Estimated by a model fitted to DFT

Compound  Functional  Work of separation W_sep [J m⁻²]
orthorhombic PtSi(101)/hexagonal YGa2(0001)  estimated r2SCAN+rVV10  3.22